- a-SiO2-La2O3-TiO2 (molar ratio 54.7:24.2:21.1): ML-r2SCAN meta-GGA (remark: a learned potential made the glass) static dielectric constant 14.4
- amorphous Ti45Al29Si22La4 oxide: ML-r2SCAN meta-GGA (remark: a learned potential made the glass) static dielectric constant 13.4
- amorphous W75In25 oxide: ML-r2SCAN meta-GGA (remark: a learned potential made the glass) static dielectric constant 10.6
- a-Te50Pb38Se12: ML-r2SCAN meta-GGA (remark: a learned potential made the glass) static dielectric constant 34.6
- a-Hf0.96Zr0.04O2: ML-r2SCAN meta-GGA (remark: a learned potential made the glass) static dielectric constant 19.5
- a-Si0.49H0.51 (ρ = 1.839 g/cm³): ML-r2SCAN meta-GGA (remark: a learned potential made the glass) static dielectric constant 8.8
- a-H40C32Ga22O6 (ρ = 2.254 g/cm³): ML-r2SCAN meta-GGA (remark: a learned potential made the glass) static dielectric constant 8.3
- amorphous Si57Al39B4 oxide: ML-r2SCAN meta-GGA (remark: a learned potential made the glass) static dielectric constant 5.01
- amorphous La49K29Ni22 oxide: ML-r2SCAN meta-GGA (remark: a learned potential made the glass) static dielectric constant 17.9
- a-TeO2-La2O3-Y2O3 (molar ratio 63.9:27.2:8.8): ML-r2SCAN meta-GGA (remark: a learned potential made the glass) static dielectric constant 17.9
- amorphous Zr50Zn33Al17 oxide: ML-r2SCAN meta-GGA (remark: a learned potential made the glass) static dielectric constant 18.4
- amorphous Nb53Al28Hf19 oxide: ML-r2SCAN meta-GGA (remark: a learned potential made the glass) static dielectric constant 17.0
- a-In2O3-MgO-Al2O3 (molar ratio 49.6:40:10.4): ML-r2SCAN meta-GGA (remark: a learned potential made the glass) static dielectric constant 13.8
- amorphous SiO2-doped HfO2 (17 mol% SiO2): ML-r2SCAN meta-GGA (remark: a learned potential made the glass) static dielectric constant 15.7
- a-In2O3-SnO2-Ta2O5 (molar ratio 56.3:31.9:11.8): ML-r2SCAN meta-GGA (remark: a learned potential made the glass) static dielectric constant 16.9
- a-Se45Si27As24Sb4: ML-r2SCAN meta-GGA (remark: a learned potential made the glass) static dielectric constant 8.4